Estimates, from a fitted model

For each compound: ML-estimated zero-frequency dielectric constant; ML-estimated volume per atom [Å³ per atom]; ML-estimated Debye temperature θ_D [K]; ML-estimated thermal conductivity [W/(m K)]; ML-estimated fundamental gap [electronvolts]
Sr2EuPO6: 14.4, 13.6, 400, 3.3, 3.24
GaP0.24Sb0.76: 15.1, 26, 300, 7.8, 0.93
Ni₂W₃O₈: 11.4, 10.6, 370, 6.0, 1.86
Ba₂NbGaSe₆: 19.1, 27, 200, 0.52, 1.24
NCl₃ (trichloramine): 3.88, 25, 160, 1.6, 3.74
LiMg₀.₈₆Zn₀.₁₄PO₄: 7.2, 10.1, 670, 2.8, 7.80
Eu0.84Sr0.16O: 24.3, 17.1, 350, 2.0, 1.20
CaLa6Si2Ni4O18: 19.7, 12.2, 460, 2.6, 3.62
Ba2Mg0.9Zn0.1WO6: 18.7, 13.3, 410, 3.6, 3.64
Sr2GdNbO6: 31.6, 14.3, 430, 2.2, 3.98
Na₂SrZr₄O₁₂: 24.2, 12.9, 550, 2.7, 4.88
Rb₀.₇Cs₀.₃AsF₆: 4.76, 16.1, 170, 1.4, 7.58
Ba2InNbLa0.0324Tm0.0036O6.054: 30.1, 14.3, 450, 3.4, 3.65
Li2Mo2Se7: 11.1, 24, 180, 1.8, 1.23
Na₄V₄H₂O₁₃: 8.4, 12.9, 370, 2.0, 2.99
LiGeB₀.₃Au₀.₇O₄: 7.5, 11.9, 350, 3.1, 2.95
C0.92Si0.08: 6.6, 6.5, 1800, 511, 4.48
BaTi(AsO₄)₂: 15.6, 14.5, 390, 2.3, 3.32
BaLa₃Cr₃NiO₁₁: 21.4, 12.5, 460, 2.6, 2.72
FeWO₃ (#62): 17.0, 10.8, 410, 5.2, 1.02
Sr5TaSb3O15: 19.4, 13.4, 440, 1.8, 4.35
Mn3Nb2CoS9: 20.7, 18.6, 320, 1.7, 0.97
V1.69Mg0.31O3 (R-3c): 17.9, 10.0, 620, 4.5, 0.56
Ba₃SmNb₃O₁₂: 43.3, 14.6, 390, 1.0, 4.03
Sr3MgTa2S9: 31.0, 23, 280, 0.8, 1.71
CaHfSi₃O₉: 8.0, 12.9, 560, 3.1, 7.25
Cs₂Ta₄O₁₁: 35.3, 15.6, 320, 2.0, 3.93
LaMgO3: 24.1, 12.2, 490, 6.9, 4.71
NaCoC: 12.2, 15.0, 360, 10, 1.00
Sn₀.₀₂Pb₀.₉₈Te: 403, 33, 170, 1.9, 0.27
KSb₀.₈Nb₀.₂O₃: 13.7, 15.0, 390, 2.2, 3.73
Ca₀.₁₈Ba₀.₈₂MnO₃: 29.2, 12.8, 420, 2.2, 2.22